| Formula | Method | Remark | Density [g/cm³] |
|---|---|---|---|
| TaHfZrNbOx glass (Ta:Hf:Zr:Nb = 54:29:12:5) | ML-r2SCAN+rVV10 | a learned potential made the glass | 7.7 |
| amorphous La83Sc17 oxide | ML-r2SCAN+rVV10 | a learned potential made the glass | 5.9 |
| TaAlOx glass (Ta:Al = 67:33) | ML-r2SCAN+rVV10 | a learned potential made the glass | 6.5 |
| Fe–Co–Nb–W glass (65 at.% Fe, 18 at.% Co, 11 at.% Nb and 6 at.% W) | ML-r²SCAN | a learned potential made the glass | 8.9 |
| amorphous La59Al22B19 oxide | ML-r2SCAN+rVV10 | a learned potential made the glass | 5.2 |
| SnInGeOx glass (Sn:In:Ge = 51:30:19) | ML-r2SCAN+rVV10 | a learned potential made the glass | 6.3 |
| Ag–Ge–P–Se glass (15 at.% Ag, 18 at.% Ge, 28 at.% P and 39 at.% Se) | ML-r2SCAN+rVV10 | a learned potential made the glass | 4.9 |
| amorphous Ga52Zn25Se23 oxide | ML-r2SCAN+rVV10 | a learned potential made the glass | 5.0 |
| Si-La-O-N glass (cation ratio Si:La = 86:14, N/(N+O) = 0.82) | ML-r2SCAN+rVV10 | a learned potential made the glass | 3.6 |
| amorphous Fe81B9Si8P2 | ML-r²SCAN | a learned potential made the glass | 7.2 |
| amorphous Ca58Zr26B16 | ML-r²SCAN | a learned potential made the glass | 2.5 |
| TaNbLaOx glass (Ta:Nb:La = 45:31:24) | ML-r2SCAN+rVV10 | a learned potential made the glass | 6.4 |
| Fe–Ge–As–Te glass (22 at.% Fe, 46 at.% Ge, 18 at.% As and 14 at.% Te) | ML-r2SCAN+rVV10 | a learned potential made the glass | 5.7 |
| Si–Se–S glass (44 at.% Si, 39 at.% Se and 17 at.% S) | ML-r2SCAN+rVV10 | a learned potential made the glass | 2.9 |
| Si-Al-O-N glass (cation ratio Si:Al = 92:8, N/(N+O) = 0.33) | ML-r2SCAN+rVV10 | a learned potential made the glass | 2.6 |
| hafnium zirconium barium oxide glass (Zr/(Hf+Zr+Ba) = 0.11, Ba/(Hf+Zr+Ba) = 0.11) | ML-r2SCAN+rVV10 | a learned potential made the glass | 8.4 |
| Sr–Se glass (22 at.% Sr and 78 at.% Se) | ML-r2SCAN+rVV10 | a learned potential made the glass | 4.5 |
| Ni–Zr–Al glass (65 at.% Ni, 23 at.% Zr and 12 at.% Al) | ML-r²SCAN | a learned potential made the glass | 7.7 |
| amorphous Sb28P14As14Nb44 | ML-r2SCAN+rVV10 | a learned potential made the glass | 6.9 |
| Co–La glass (64 at.% Co and 36 at.% La) | ML-r²SCAN | a learned potential made the glass | 7.3 |
| SnInGeOx glass (Sn:In:Ge = 64:27:9) | ML-r2SCAN+rVV10 | a learned potential made the glass | 6.5 |
| amorphous Ni87Al13 oxide | ML-r2SCAN+rVV10 | a learned potential made the glass | 5.3 |
| lanthanum strontium oxide glass (Sr/(La+Sr) = 0.14) | ML-r2SCAN+rVV10 | a learned potential made the glass | 5.9 |
| Si-Sn-O-N glass (cation ratio Si:Sn = 89:11, N/(N+O) = 0.05) | ML-r2SCAN+rVV10 | a learned potential made the glass | 2.7 |
| amorphous W51Nb30Zr19 oxide | ML-r2SCAN+rVV10 | a learned potential made the glass | 4.9 |
| amorphous N45Si30Ta25 oxide | ML-r2SCAN+rVV10 | a learned potential made the glass | 4.3 |
| Fe–Y glass (56 at.% Fe and 44 at.% Y) | ML-r²SCAN | a learned potential made the glass | 5.6 |
| In-Sn-O glass (cation ratio In:Sn = 61:39) | ML-r2SCAN+rVV10 | a learned potential made the glass | 6.8 |
| AlBTaOx glass (Al:B:Ta = 58:36:6) | ML-r2SCAN+rVV10 | a learned potential made the glass | 3.2 |
| Si-Zr-O-N glass (cation ratio Si:Zr = 82:18, N/(N+O) = 0.5) | ML-r2SCAN+rVV10 | a learned potential made the glass | 3.3 |
| Co–Zr–Hf glass (71 at.% Co, 23 at.% Zr and 6 at.% Hf) | ML-r²SCAN | a learned potential made the glass | 8.8 |
| AlGeOx glass (Al:Ge = 66:34) | ML-r2SCAN+rVV10 | a learned potential made the glass | 3.8 |